Estimates, from a fitted model

# ML-estimated static dielectric constant ε_s; ML-estimated formation enthalpy per atom [eV per atom]; ML-estimated volume per atom [Å³]; ML-estimated bulk modulus [GPa]
CsNaMo3O10 | 10.6 -2.1 16.1 32
CrAgBiMoS₈ | 19.5 -0.45 21 43
Sr₂LuNbS₆ | 26.0 -1.9 23 68
Ca₃LaV₃O₁₂ (R3̄, rhombohedral) | 11.1 -3.1 13.9 80
LuCuSe₂ | 14.0 -1.3 23 61
Eu2H8Se3O16 | 7.1 -1.5 11.5 46
Ba₂O₆VY | 22.3 -3.3 15.3 110
TbMnS₃ | 19.4 -1.6 19.7 78
La4TiSe3.46S0.54O4 | 29.2 -3.0 21 77
Sr₀.₇Ca₀.₃ZrO₃ | 36.5 -3.7 13.5 150
Sc₂Mo₂O₇ | 26.3 -2.9 11.2 190
LiO₄TaZn (P4₃22, tetragonal) | 14.2 -2.6 11.0 120
Na2TcO4 | 7.3 -1.9 13.3 40
BaSn(HfO₃)₃ | 19.5 -3.4 13.5 160
MnH₀.₄F₁.₆ (P4₂/mnm, tetragonal) | 7.9 -2.5 12.3 80
Ca₄Zr₃O₁₀ | 29.5 -3.6 13.1 140
Sr₂FeSi₂O₇ | 8.7 -3.1 14.0 100
AgTeIO₅ | 10.8 -0.75 14.8 54
Nd(HS)₃ | 12.2 -1.0 16.2 34
ErMg₄Al₃O₁₀ | 10.7 -3.4 10.3 160
tellurium monoxide | 21.3 -0.8 18.9 34
K₂MgSiO₄ | 7.4 -2.8 14.8 64
Nd₂As₂O₇Br₂ | 11.0 -2.5 16.6 73
NaTaS₃ (Pnma, orthorhombic) | 41.8 -1.2 21 48
dysprosium trihydride | 16.1 -0.63 9.6 90
Sm₂CdO₄ | 16.5 -3.0 15.5 130
LaMg₃Te₅ | 17.8 -1.2 30 39
KCrW₂O₈ (P3̄c1, trigonal) | 11.4 -2.3 14.7 58
CaV4H2O12 | 9.2 -2.3 12.8 47
FeTeCrS₆ | 15.7 -0.40 21 36
ZnSnO₂ (P2₁/c, monoclinic) | 13.7 -1.5 15.5 56
CoCu₂Sn₂O₇ | 12.8 -1.5 11.0 170